Surrogate-model predictions

## monoclinic hafnium oxide in P21/c, Ca–C complex (Ca(Hf)–C(i))
ML-HSE results
remark: shallow levels aren't counted
charge-state transition level (3-/2-) referenced to the VBM: 4.19 eV

## aluminum nitride, Fe–O complex (Fe(Al)–O(N))
ML-estimated HSE results
remark: shallow levels aren't counted
charge-state transition level (0/+) referenced to the VBM: 2.34 eV